Rough figures, taken from calculations and perturbed at random

{"formula": "monoclinic ZrO2", "case": "F on O's site next to interstitial H", "xc": "approximate HSE06", "complex binding energy, F_O(+1) + H_i(-1) → F_O–H_i(0) [eV]": 0.18}
{"formula": "alpha-quartz SiO2", "sg": "P3221", "case": "As on Si's site next to interstitial F", "xc": "approximate HSE06", "remark": "the host may rearrange around As_Si–F_i(-2)", "ε(0/-2) measured down from the conduction band edge [eV]": 1.76}
{"formula": "β-Ga2O3", "case": "Ca on Ga's site next to Si on Ga's site", "xc": "approximate HSE06", "binding energy (positive if they attract) (Fermi level at the conduction band's bottom) [eV]": 1}
{"formula": "BeO", "sg": "P63mc", "case": "interstitial Zr atom with charge +2, wurtzite", "xc": "approximate r2SCAN", "remark": "If the spin changes on the way, to 2 unpaired electrons, the barrier in r2SCAN could be as low as 1.98 eV", "migration barrier (within the (0 0 1) plane) [eV]": 1.98}
{"formula": "TiO2", "case": "mobile interstitial Na, q = +1, rutile", "xc": "approximate r2SCAN", "migration enthalpy (along [0 0 1]) [eV]": 0.29}
{"formula": "Si-I", "case": "S on Si's site next to a vacancy of Si", "xc": "approximate HSE06", "location of ε(0/-1) above the valence band edge [eV]": 1.54}
{"formula": "4H-SiC", "sg": "P63mc", "case": "Be-on-Si substitution immediately neighbouring the Mg-on-Si substitution", "xc": "approximate HSE06", "-2/-3 charge-state transition energy above the VBM [eV]": 1.44}
{"formula": "wurtzite AlN", "case": "C-on-N substitution and a single Mg atom replacing Al side by side", "xc": "approximate HSE06", "remark": "C_N–Mg_Al(+5) can rearrange into a lower defect; C_N–Mg_Al(+5) may not be converged; C_N(+5) may not be converged", "equilibrium binding energy at the valence band's top [eV]": 2.7}
{"formula": "β-Si3N4", "case": "Ge_Si-Mg_Si complex", "xc": "approximate HSE06", "E_B (neutral) [eV]": 0.59}
{"formula": "HfZrO4", "sg": "Pc", "case": "Ta on the Hf site paired with substitutional Y on the Zr sublattice, an ordered alloy", "xc": "approximate HSE06", "reaction energy gain for Ta_Hf(+1) + Y_Zr(0) → Ta_Hf–Y_Zr(+1) [eV]": -0.11}
{"formula": "HfSiO4", "sg": "I41/amd", "case": "1NN complex of N on the O sublattice with Si on the Hf sublattice", "xc": "approximate HSE06", "binding energy associated with N_O(+1) + Si_Hf(0) → N_O–Si_Hf(+1) [eV]": 1.78}
{"formula": "bixbyite In2O3", "case": "complex of a Hf atom occupying an In site and a vacancy on the O site", "xc": "approximate HSE06", "complex binding energy, Hf_In(+1) + v_O(+1) → Hf_In–v_O(+2) [eV]": -0.98}
{"formula": "m-HfO2", "case": "Y_Hf-H_i pair", "xc": "approximate HSE06", "charge-conserving binding energy for Y_Hf(-1) + H_i(+1) → Y_Hf–H_i(0) [eV]": 0.46}
{"formula": "cubic Sc2O3", "sg": "Ia-3", "case": "Mg atom occupying a Sc site", "xc": "approximate HSE06", "0/-1 thermodynamic level (from VBM) [eV]": 0.75}
{"formula": "hexagonal La2O3", "sg": "P-3m1", "case": "O monovacancy adjacent to a single O vacancy", "xc": "approximate HSE06", "reaction energy gain for v_O(0) + v_O(0) → v_O–v_O(0) [eV]": 0.21}
{"formula": "2H-WSe2", "case": "Cl_Se-V_Se complex", "xc": "approximate HSE06", "energy of the +1/0 transition above the valence band top [eV]": 0.72}
{"formula": "B1 MgO", "case": "vacancy of O next to a vacancy of O", "xc": "approximate HSE06", "pair binding energy (v_O(+1) + v_O(+2) → v_O–v_O(+3)) [eV]": -0.31}
{"formula": "orthorhombic Si2N2O", "case": "single Al atom replacing Si adjacent to a vacancy on the N sublattice", "xc": "approximate HSE06", "remark": "Al_Si–v_N(+2) can rearrange into a lower defect; Al_Si–v_N can rearrange into a lower defect; v_N(+3) can rearrange into a lower defect; v_N can rearrange into a lower defect", "association energy for Al_Si(-1) + v_N(+3) → Al_Si–v_N(+2) [eV]": 3.09}
{"formula": "wurtzite ZnO", "sg": "P63mc", "case": "vacant oxygen site beside lithium on the zinc site", "xc": "approximate HSE06", "remark": "Li_Zn probably holds its hole too weakly here", "binding energy (positive if they attract) (Li_Zn(-1) + v_O(0) → Li_Zn–v_O(-1)) [eV]": -0.01}
{"formula": "YOF", "sg": "R-3m", "case": "-3 state of Sc_Y with a neighbouring V_Y, rhombohedral", "xc": "approximate r2SCAN", "migration barrier (within the (0 0 1) plane) [eV]": 3.26}
{"formula": "diamond-cubic Ge", "sg": "Fd-3m", "case": "nearest-neighbor pair of a germanium vacancy and antimony on the germanium site", "xc": "approximate HSE06", "transition level above valence band (-1/-2) [eV]": 0.32}
{"formula": "θ-Al2O3", "case": "nearest-neighbour pair of H at an interstitial site and the Hf_Al substitutional defect", "xc": "approximate HSE06", "thermodynamic charge transition level (0/-1) from the valence band [eV]": 5.41}
{"formula": "SnO2", "sg": "P42/mnm", "case": "vacancy-mediated Y_Sn (V_Sn partner) carrying total charge -5, rutile", "xc": "approximate r2SCAN", "remark": "r2SCAN's barrier changed by -0.40 eV from the smaller supercell to the larger, so it may not be converged in the cell's size; The guest and the vacancy have formal charges of one sign, so they may repel, and be kept together only by the definition", "migration energy (in all three dimensions) [eV]": 2.65}
{"formula": "wurtzite GaN", "case": "interstitial P atom, q = +3", "xc": "approximate r2SCAN", "activation energy for migration (within the (0 0 1) plane) [eV]": 0.84}